Surrogate-model predictions

Q: What does ML-predicted HSE06 give for Fe_Hf-F_O in ferroelectric orthorhombic HfO2 (remark: shallow levels aren't counted)?
A: The transition level above valence band (-1/-3) is 5.68 eV.

Task: estimate the ML-predicted HSE06 result for Fe_Zn-As_O in ZnO.
Answer: binding energy (positive if they attract) (between neutral defects) 1.53 eV

Q: What does ML-predicted HSE06 give for Fe on Al's site next to Ga on Al's site in wurtzite AlN [P63mc] (remark: shallow levels aren't counted)?
A: The transition level above valence band (0/-1) is 3.39 eV.

Q: What does ML-estimated HSE06 give for interstitial vanadium neighboring interstitial Be in 4H-SiC (remark: shallow levels aren't counted)?
A: The transition level above valence band (+3/+2) is 1.06 eV.

Task: estimate the ML-HSE06 result for Cu_i-Re_Si in Si.
Answer: binding energy (positive if they attract) (Re_Si(0) + Cu_i(+1) → Re_Si–Cu_i(+1)) 0.67 eV

Task: estimate the surrogate HSE06 result for V_Si-C_O in α-quartz SiO2 [P3221].
Answer: binding energy (positive if they attract) (C_O(0) + v_Si(-2) → C_O–v_Si(-2)) 5.29 eV

Task: estimate the ML-predicted HSE06 result for Cu_i-Y_Hf in HfZrO4 [Pc] (atomically ordered alloy).
Answer: binding energy (positive if they attract) (between neutral defects) 4.65 eV

Task: estimate the surrogate HSE06 result for F_O-C_O in theta-Al2O3 [C2/m].
Answer: binding energy (positive if they attract) (C_O(0) + F_O(+1) → C_O–F_O(+1)) 0.14 eV

Q: What does surrogate HSE06 give for In_Zr-F_O in monoclinic ZrO2?
A: The binding energy (positive if they attract) (Fermi level at the conduction band's bottom) is 0.75 eV.

Q: What does surrogate HSE06 give for Mg on La's site next to interstitial Ni in rhombohedral LaAlO3 [R-3c]?
A: The binding energy (positive if they attract) (Fermi level at the conduction band's bottom) is 0.85 eV.

Task: estimate the ML-estimated HSE06 result for La_Ga-C_N in GaN.
Answer: binding energy (positive if they attract) (C_N(0) + La_Ga(+1) → C_N–La_Ga(+1)) 0.8 eV

Task: estimate the ML-HSE06 result for Cr_i-Na_Ga in monoclinic Ga2O3 (remark: shallow levels aren't counted).
Answer: transition level above valence band (+1/0) 2.19 eV